{"formula": "a-Si₄₉C₄₁H₅N₅ (density 2.078 g/cm³)", "xc": "ML-r2SCAN+rVV10", "remark": "a learned potential made the glass", "energy of formation ΔEf [eV/atom]": 0.22}
{"formula": "ZnBa₂SbN", "sg": "P2₁/m, No. 11", "case": "nitrogen antisite on the zinc site (NZn), Δμ at the growth limit of lowest defect ΔHf", "xc": "ML-r2SCAN with HSE06 band edges", "remark": "further charges may be stable", "defect formation energy at mid-gap [eV]": 1.59}
{"formula": "In₂SrBaP₄N₁₀", "sg": "P-1, No. 2", "xc": "ML-r2SCAN", "formation energy [eV/atom]": -0.79}
{"formula": "Al₂TeO₂", "sg": "Cc, No. 9", "case": "substitutional chlorine impurity at the oxygen site (ClO), Δμ at the growth limit of lowest defect ΔHf", "xc": "ML-r2SCAN+rVV10 with HSE06 band edges", "remark": "further charges may be stable", "defect formation energy at mid-gap [eV]": 1.68}